Estimated by a model fitted to DFT

crystal & symmetry & system & method & remark & result \\
\hline
bulk 2H-MoS2 & - & Mo monovacancy in the first coordination shell of the K interstitial & ML-estimated HSE06 & shallow levels aren't counted & charge transition level (-1/-2) below the conduction band minimum 0.53 eV \\
monoclinic HfO2 & - & Br substituting for O beside substitutional Ba on the Hf sublattice & ML-HSE06 & shallow levels aren't counted & distance of the +3/+1 level below the conduction band 4.8 eV \\
C & Fd-3m & C vacancy paired with an extra Li atom between lattice sites at nearest-neighbour distance & surrogate HSE06 & shallow levels aren't counted & +1/0 transition level relative to the CBM (downward) 4.51 eV \\
rock-salt MgO & - & first-neighbour pair formed by Zn on the Mg sublattice and the F_i defect & estimated HSE06 & shallow levels aren't counted & charge transition level (+1/0) below the conduction band minimum 5.64 eV \\
4H-SiC & - & nearest-neighbor pair of a Ni interstitial and interstitial Cl & ML-estimated HSE06 & shallow levels aren't counted & transition level below conduction band (0/-1) 0.62 eV \\
α-Al2O3 & R-3c & complex of Fe at an Al site and an Y_Al substitution & ML-estimated HSE06 & shallow levels aren't counted & energy of the +2/+1 transition below the conduction band bottom 7.6 eV \\